tetragonal Co2TaO6 [P42/mnm] | ML-r2SCAN meta-GGA | estimated band gap E_g 0.0 eV
tetragonal KNaSrSnTe4 [I-42m] | ML-r2SCAN+rVV10 | estimated band gap E_g 1.1 eV
orthorhombic ordered Ta0.25Nb0.75Ir [Pmma] | ML-r2SCAN meta-GGA | estimated band gap E_g 0.0 eV
orthorhombic Mo2Zn3Pt3 [Immm] | ML-r2SCAN meta-GGA | estimated band gap E_g 0.0 eV